Rough figures, taken from calculations and perturbed at random

approximate r²SCAN gives S migration by the interstitial mechanism in Sc2O3 [Ia-3] (bixbyite, charge -2) (remark: In r2SCAN a form with the displaced host atom further from the guest, or the host further rearranged, lies up to 1.1 eV below the lowest compact form) a migration barrier for 3D diffusion of 1.41 eV.